Estimated by a model fitted to DFT

surrogate r2SCAN+rVV10 gives R-3c Al2O3(0001) on Pm-3m CsCl(110) a W_sep of 1.09 J/m2. surrogate r2SCAN+rVV10 predicts that Pa-3 CuS2(100) on Pnma Ni2Ge(100) has a W_sep of 1.48 J/m2. surrogate r2SCAN+rVV10 gives hexagonal HfB2(11-20) deposited on wolframite-type ZnWO4(110) (remark: this method failed a lab check: work of separation) a W_sep of 3.01 J/m2. surrogate r2SCAN+rVV10 gives tetragonal WB(001) deposited on TaN(11-20) [P-62m] a W_sep of 2.54 J/m2.